Compound  Symmetry  System  Functional  Remark  Result
La8SbP3Te4  R-3m  -  ML-r2SCAN+rVV10  -  formation energy from the elements -1.86 eV per atom
germanium nitride (Ge₃N₄)  #33  -  ML-DFT (r2SCAN)  -  static ε_r 9.7
GaO  I4/mmm  O vacancy, in the growth that favours it most  ML-r2SCAN with HSE06 band edges  further charges may be stable  defect formation enthalpy with the Fermi energy at midgap 1.00 eV
RuO₂ (110)/monolayer α-In₂Se₃ (octahedral In down) contact  -  -  ML-r2SCAN+rVV10  -  energy per unit area to separate the interface into unrelaxed slabs 0.48 J m-2
C₆H₄ClTa₃O₄  #4  -  ML-r2SCAN+rVV10  -  CBM effective mass 5.0 m_0
CsSe₂Tl₃  #12  neutral vacancy on the selenium sublattice, Se-rich conditions  ML-hybrid DFT (HSE06)  -  formation energy E_f 2.23 eV
PdSn₃/InP (100) stack  -  -  ML-r2SCAN with HSE06 band edges  this method failed a lab check  n-type barrier height 0.40 eV
NaLaP2O7  P21/m  -  ML-DFT (r2SCAN)  -  electronic contribution to the dielectric constant from r2SCAN 2.74
a-Ba₀.₄₉Hf₀.₂₉Al₀.₂₂O₀.₆N₀.₅₃  -  -  ML-r2SCAN+rVV10  a learned potential made the glass  E 65 GPa
Fe2WO6  Aea2  O migration by the vacancy mechanism, charge: -2, path: the easiest  ML-r2SCAN on a learned potential's paths  -  diffusion barrier 0.85 eV
β-Ga₀.₇₅Al₁.₂₅O₃/β-Ga₀.₅Al₁.₅O₃ (substrate: β-In₀.₅Ga₁.₅O₃(010))  -  -  an ML model of a dielectric-dependent hybrid + SOC  this method failed a lab check  band offset VBM(β-Al₁.₂₅Ga₀.₇₅O₃) − VBM(β-Al₁.₅Ga₀.₅O₃) 0.09 eV
BL SrCl₂O₄  -  -  ML-r2SCAN+rVV10  this method failed a lab check  work of adhesion 0.317 J m-2
Pnma Pd3B(001) on Pnma InSbS3(001)  -  -  ML-r2SCAN+rVV10 with HSE06 band edges  this method failed a lab check  n-type barrier height 0.51 eV
O₄Sr₂Zr  #55  -  ML-DD-r2SCANH with spin-orbit coupling  -  estimated band-gap energy 6.27 eV
amorphous Al55Nb25Hf20 oxide  -  -  ML-r2SCAN+rVV10  a learned potential made the glass  energy of formation ΔE_f -3.22 eV per atom
orthorhombic BaNb₂O₆ (010)/cubic Cu₂O (110)  -  -  ML-r2SCAN+rVV10 with HSE06 band edges  -  band offset VBM(BaNb₂O₆) − VBM(Cu₂O) -3.01 eV
MnV2O6  I4/m  -  ML-HSE06, on the structure from r2SCAN+U  -  clamped-ion dielectric permittivity ε(∞) 5.34
In₃Y  #221  (211) face  ML-DFT-LDA  -  WF 4.03 eV
C₁₁H₁₄O₈  #4  (001) face  ML-r2SCAN+rVV10  -  surface formation energy 0.15 J m-2
crystalline TiAlN₂/amorphous HfO₂, with 7 O/nm² at the interface  -  -  ML-DFT (r2SCAN)  a learned potential made the glass  work per unit area to separate the interface without relaxation 5.05 J m-2
NbMo6Se8  P3m1  -  ML-DFT (r2SCAN)  without LO-TO splitting  highest phonon wavenumber at q = 0 (without LO–TO splitting) 320 1/cm
La₄PSe₃  #47  -  ML-r2SCAN+rVV10  -  modulus of elasticity in shear 40.1 GPa
phosphorus pentoxide (P₂O₅)  #62  oxygen vacancy diffusion, ion charge: 3, path: the easiest  ML-r2SCAN on a learned potential's paths  -  diffusion barrier 0.86 eV
Rh (100)/monolayer Bi₂Se₃ contact  -  -  ML-r2SCAN+rVV10  -  energy per unit area to separate the interface into unrelaxed slabs 3.67 J m-2
O₈Sr₃Ta₂  #15  -  ML-hybrid DFT (HSE06)  -  clamped-ion dielectric permittivity ε(∞) 3.30
Al₂Ca₃Rh₆Sn  #160  -  ML-DFT (r2SCAN)  -  bulk resistivity at room temperature 20.5 micro-ohm cm
BGa₇N₈  #8  -  ML-DFT (r2SCAN)  -  average linear thermal expansion coefficient at room temperature 4.4 ×10⁻⁶ K⁻¹
Cu₅Nb₁₃Pd₃Sn₄  #14  (011) face  ML-DFT (PBEsol)  -  surface formation energy 1.98 J m-2
monoclinic In₂Si₂O₇ (110)/trigonal CaMg₂N₂ (0001)  -  -  ML-r2SCAN+rVV10 with HSE06 band edges  -  band offset VBM(In₂Si₂O₇) − VBM(CaMg₂N₂) -3.24 eV
a-SiO₂-B₂O₃-ZrO₂-Al₂O₃ (molar ratio 61.1:12.6:19.2:7.2)  -  -  ML-DFT (r2SCAN)  a learned potential made the glass  static relative permittivity 5.64
Ba₂La₃Si₇  #92  -  ML-DFT (PBEsol)  -  modulus of elasticity in shear 36.4 GPa
TeO₂ (101) (paratellurite structure)/Tl (0001) interface  -  -  ML-r2SCAN+rVV10 with HSE06 band edges  -  n-type barrier height 1.29 eV